Estimates, from a fitted model

compound | ML-estimated C11 [GPa]
CBr3 10.5
Ca2.98Zn0.02Fe1.96Al0.04Sn3O12 242
GdNi0.72Fe2.28 152
LiF0.8Zn0.2 99
Nb0.91Cr2.09 323
Ba2NdMgPt 48.1
Lu6SO12 (R-3, #148) 244
HgRb4La3I15 23.4